Note: every value here is a machine-learned estimate of the named method's result; none was calculated or measured. Some random noise has been added.

For a substitutional tellurium atom at the plane of contact between Cr and Ge (100) (remark: an idealized interface), the dopant segregation energy (best interface site relative to the semiconductor interior, negative if the interface is preferred) at the ML-predicted r2SCAN level of theory is -2.1 eV.
According to ML-predicted HSE06, the E_bind (neutral defects, positive = bound) for a carbon interstitial defect neighboring a molybdenum atom occupying an aluminum lattice site in zinc-blende aluminum arsenide equals 2.8 eV.
Our ML-predicted HSE06 estimate of the association energy for neutral pair from neutral constituents (energy released on pairing) for the zirconium–yttrium complex (Zr_i–Y_Ge) in zinc-blende SiGe (ordered alloy) is 2.1 eV.
The entry for a substitutional arsenic atom at the interface of Si (100) with an overlayer of Ni (remark: an idealized interface) records the ML-predicted r2SCAN bulk-to-interface segregation energy as -0.3 eV.
In ML-predicted r2SCAN, the interfacial work of separation (both surfaces relaxed, impurity retained by the one that binds it more strongly) associated with NiAl (110) on Hf-ended SrHfO₃ (101) with nitrogen at a coverage of 0.58 ML between them (remark: not checked against measurements) is 1.2 J/m².
With exchange and correlation described by ML-predicted r2SCAN, the impurity-modified work of separation for the Co (0001)-on-Li₃PO₄ (110) interface carrying 2.6 atoms of boron per square nanometre (remark: not checked against measurements) is 0.8 J/m².
